# A fitted model's guesses for known or invented materials (not calculations)

compound & space group & system & method & remark & result \\
\hline
Nb2SbO7F & Cmmm & (010) surface & ML-r2SCAN+rVV10 & - & E_vac − E_VBM 7.99 eV \\
Sb₄Se₃S₃ & Pmc2₁, No. 26 & - & ML-r²SCAN & - & clamped-ion permittivity ε_∞ computed with the r2SCAN functional 13.3 \\
monolayer MoTe2 on In(101) & - & - & ML-r2SCAN+rVV10 with HSE06 band edges & this method failed a lab check & electron Schottky barrier 0.36 eV \\
SrCdNbN3 & Cc & - & ML-HSE & - & ion-clamped dielectric constant 5.64 \\
NbNiPt2 & Pmmn & - & ML-r²SCAN & - & predicted energy band gap 0.00 eV \\
GaCd₂MnTe₄ & I4̄, No. 82 & - & ML-r2SCAN+rVV10 & - & bulk modulus B_0 41.3 GPa \\
PaMo4C2 & I-4 & - & ML-r²SCAN & - & predicted energy band gap 0.00 eV \\
AlPt₂Zr & P4/mmm, No. 123 & (2 1 1) facet & ML-GGA-PBEsol & - & work function φ 4.22 eV \\
InHgAgAs₂ & R3m, No. 160 & - & ML-r2SCAN+rVV10 & - & formation enthalpy 0.00 eV atom⁻¹ \\
Ag alloyed with Bi (T = 600 K) & - & - & ML-r²SCAN & - & grain-boundary segregation free energy ΔG_seg -0.33 eV \\
Ba3Ga2P4Pt2 & P-3m1 & (01-11) surface & ML-r²SCAN & - & work function φ 3.12 eV \\
In₀.₂₅Al₀.₇₅Sb/In₀.₀₆₂₅Al₀.₉₃₇₅Sb heterojunction, (001) orientation, at the in-plane lattice constant of GaSb & - & - & ML-HSE06 + SOC & this method failed a lab check & valence band offset (In₀.₂₅Al₀.₇₅Sb relative to In₀.₀₆₂₅Al₀.₉₃₇₅Sb) 0.14 eV \\
BaZnSbBi₂ & R3̄m, No. 166 & (101̄4) facet & ML-r²SCAN & - & work function φ 3.79 eV \\
Mn₂SeO₃F₂ & Pnma, No. 62 & (1 0 1) facet, from the bulk band edges & ML-r2SCAN+U & - & E_vac − E_VBM 5.91 eV \\
Rb2AlH5 & P4/mmm & - & ML-r²SCAN & - & formation enthalpy -0.30 eV atom⁻¹ \\
amorphous germanium-antimony-selenium-sulfur (22 at.% Ge, 11 at.% Sb, 50 at.% Se and 17 at.% S) & - & - & an ML model of a learned potential & - & dens. 3.96 g/cm^3 \\
a-ITZO (In:Zn:Sn = 44:32:24) & - & - & ML-r2SCAN+rVV10 & a learned potential made the glass & dens. 6.52 g/cm^3 \\
Cd₀.₃₁₂₅Mg₀.₆₈₇₅Se/In₀.₈₇₅Al₀.₁₂₅As heterojunction, (001) orientation, at the in-plane lattice constant of InP & - & - & ML-HSE06 + SOC & this method failed a lab check & conduction band offset (In₀.₈₇₅Al₀.₁₂₅As relative to Cd₀.₃₁₂₅Mg₀.₆₈₇₅Se) -0.63 eV \\
a-Ti-Hf-La-Si-O (cation ratio Ti:Hf:La:Si = 47:26:21:6) & - & - & ML-r2SCAN+rVV10 & a learned potential made the glass & E 112 GPa \\
AlZnRhCo & P4mm, No. 99 & - & ML-r²SCAN & - & Drude plasma energy ħΩ_p 4.44 eV \\
BeAg₂SiTe₄ & Pc, No. 7 & - & ML-r²SCAN & - & formation enthalpy -0.20 eV atom⁻¹ \\
AlAs/GaP heterojunction, (001) orientation, at the in-plane lattice constant of InP & - & - & ML-HSE06 + SOC & this method failed a lab check & conduction band offset (GaP relative to AlAs) -0.25 eV \\
SnLa₃Hg₃TlSb₃Se₁₂ & R3, No. 146 & - & ML-r2SCAN+rVV10 & - & bulk modulus B_0 33.1 GPa \\
Au₂ZnF₈ & P2₁/c, No. 14 & phosphorus interstitial (Pᵢ), in the growth that favours it most & ML-r2SCAN with HSE06 band edges & further charges may be stable & defect formation enthalpy with the Fermi energy at midgap 5.66 eV \\
amorphous silicon-selenium (44 at.% Si and 56 at.% Se) & - & - & ML-HSE & a learned potential made the glass & predicted E_gap (excl. tail states) 2.64 eV \\
Al₂Si₃N₆ & R3̄c, No. 167 & nitrogen-on-aluminum antisite (N_Al) & ML-HSE & further charges may be stable & E(+1/0) - E_VBM 1.44 eV \\
Ga₂IrMg & P2₁/c, No. 14 & magnesium vacancy hopping, path: the easiest & ML-r2SCAN on a learned potential's paths & - & migration barrier E_m 2.05 eV \\
PbCd₂Er₂Rb₂Cl₁₆ & P312, No. 149 & - & ML-r2SCAN+rVV10 & - & formation enthalpy -1.92 eV atom⁻¹ \\
film of K (110) on Sn-terminated Zr₂SnC (0001) & - & - & ML-r2SCAN+rVV10 & this method failed a lab check & work of interfacial separation per unit area 1.14 J m⁻² \\
FeLi₃H₇ & P4₂/mnm, No. 136 & - & ML-r²SCAN & - & effective mass of holes 14.0 m_e \\
film of crystalline Mo₃Ni on amorphous HfO₂ & - & - & ML-r²SCAN & a learned potential made the glass; this method failed a lab check & effective gate work function φ_m,eff 4.06 eV \\
Hf7B4N4 & Fm-3m & - & ML-r²SCAN & - & predicted energy band gap 0.00 eV \\